ML-r2SCAN+rVV10 predicts that Fm-3m Co2MnSi(110) on Pm-3m Ca3SnO(110) (remark: this method failed a lab check) has a work of separation of 1.40 J/m². ML-r2SCAN+rVV10 gives a film of tetragonal AlInP2(001) [zincblende (100)] on orthorhombic InS(100) (remark: this method failed a lab check) a work of separation of 0.60 J/m². ML-r2SCAN+rVV10 gives a film of cubic TmMg(111) on PbFCl-type LaSF(001) (remark: this method failed a lab check) a work of separation of 1.49 J/m². ML-r2SCAN+rVV10 gives a film of hexagonal Hf(0001) on cubic antiperovskite Ca3PN(110) (remark: this method failed a lab check) a work of separation of 1.48 J/m².